Machine-learning estimates for materials that may not exist (not first-principles results).

## B₆O₃N₄ (space group P6₃/m, no. 176)
ML-r2SCAN results
effective mass of electrons: 0.83 m_0

## CoInO₃ (space group P6₃/mmc, no. 194)
ML-r²SCAN+U results
effective mass of electrons: 0.81 m_0

## TlInSi₂S₇ (space group Pna2₁, no. 33)
ML-r2SCAN results
effective mass of electrons: 0.78 m_0

## ScGeF₇ (space group P2₁/c, no. 14)
ML-r2SCAN results
effective mass of electrons: 6.9 m_0

## RbNaSnGeS₅ (space group Cm, no. 8)
ML-r²SCAN+rVV10 results
effective mass of electrons: 0.63 m_0

## CuCrZrSe4 (space group Cm)
ML-r2SCAN results
effective mass of electrons: 0.70 m_0

## Sr₃(BO₃)As (space group P6₃/mmc, no. 194)
ML-r2SCAN results
effective mass of electrons: 0.42 m_0

## Sr₄GaRuO₈ (space group Cmmm, no. 65)
ML-r2SCAN results
effective mass of electrons: 7.6 m_0

## Ho₃AgSiS₇ (space group P6₃, no. 173)
ML-r2SCAN results
effective mass of electrons: 0.90 m_0

## Ti₅Nb₄P₆O₃₅ (space group R3, no. 146)
ML-r²SCAN+U results
effective mass of electrons: 13.5 m_0

## TlPb₂LaSe₄ (space group P2/m, no. 10)
ML-r²SCAN+rVV10 results
effective mass of electrons: 0.268 m_0

## C18H18Br2N2O2 (space group P-1)
ML-r²SCAN+rVV10 results
effective mass of electrons: 5.0 m_0

## Ca₂Hf₄AlBO₁₃ (space group Cm, no. 8)
ML-r2SCAN results
effective mass of electrons: 2.05 m_0

## Sc₈SbSi₇O₂₈ (space group Cm, no. 8)
ML-r2SCAN results
effective mass of electrons: 9.3 m_0

## TlYCdTe₃ (space group Cmcm, no. 63)
ML-r²SCAN, without spin-orbit coupling, over all directions results
effective mass of electrons: 0.60 m_0

## Ba₅Ge₂PtSe₂N₆ (space group C2, no. 5)
ML-r²SCAN, without spin-orbit coupling, over all directions results
effective mass of electrons: 2.25 m_0